Estimated by a model fitted to DFT

Within ML-estimated HSE06, Li on Si's site next to Sr on Si's site in alpha-quartz SiO2 (space group P3221) (remark: shallow levels aren't counted) is found to have a ε(-4/-5) above the valence band maximum of 5.46 eV. Substitutional Cd on the Hf site adjacent to one Si atom in place of a host Zr atom in HfZrO4 (space group Pc) (an ordered alloy) was studied in ML-estimated HSE06 (remark: shallow levels aren't counted), where its +2/+1 charge-state transition energy above the VBM equals 0.35 eV. Within estimated HSE06, Be at a Ge site paired with S replacing an O atom in rutile GeO2 (remark: shallow levels aren't counted) is found to have a E(+2/0) − E_VBM of 1.46 eV. Lu on Hf's site next to Lu on Hf's site in HfO2 (space group Pca21) was studied in surrogate HSE06 (remark: shallow levels aren't counted), where its energy of the +2/+1 transition above the valence band top equals 0.38 eV. Within ML-hybrid DFT (HSE06), a vanadium interstitial defect complexed with a Hf dopant on an Y site in C-type yttrium sesquioxide (remark: shallow levels aren't counted) is found to have an acceptor ionization energy (0/-1) of 5.19 eV. Within surrogate HSE06, the 1NN complex of Mn occupying one Sn site with the V_O defect in rutile SnO2 (remark: shallow levels aren't counted) is found to have a +2/+1 charge-state transition energy above the VBM of 1.54 eV. W on Zr's site next to Y on Zr's site in monoclinic ZrO2 (space group P21/c) was studied in ML-estimated HSE06 (remark: shallow levels aren't counted), where its position of the 0/-1 level above the VBM equals 3.74 eV. Within estimated HSE06, the Ag_Ga-Si_Ga complex in wurtzite GaN (space group P63mc) (remark: shallow levels aren't counted) is found to have a transition level above valence band (0/-1) of 1.25 eV.